According to ML-BEEF-vdW, on RPBE's structures, the (71-1) surface of SrSc3Ti9Cu3Sb8 (C2/m) has an E_ads(S) from BEEF-vdW of -3.0 eV.
At the ML model of the study of adsorption in HSE06 (starting from r²SCAN's structures) level, the (110) CsSi₂BO₆ surface (I4₁/acd, No. 142) shows a HSE06 ΔE_ads(F) of 0.6 eV.
According to ML-RPBE, the (001) ScCdSn surface (I4/mmm, No. 139) has a carbon adsorption energy calculated with the RPBE functional of 3.3 eV.
At the ML-RPBE level, the (111) LaBi₃ surface (Pm3̄m, No. 221) shows a sulfur adsorption energy calculated with the RPBE functional of -0.6 eV.